Surrogate-model predictions

[ML-estimated HSE06] monoclinic HfO2, P-on-O substitution directly beside substitutional Sc on the Hf site: fixed-charge binding energy (q = +6) = 2.18 eV
[ML-estimated HSE06] β-Si3N4, nearest-neighbour configuration of C substituting for N and Fe on the Si sublattice (remark: shallow levels aren't counted): thermodynamic charge transition level (+1/0) from the valence band = 0.76 eV
[ML-estimated r2SCAN] rhombohedral YOF, diffusing Mn interstitials, q = +2: migration energy = 1.93 eV
[surrogate HSE06] HfZrO4 in Pc, Y occupying one Zr site directly beside the K_i defect, an ordered alloy: binding energy of the +1 complex = 0.14 eV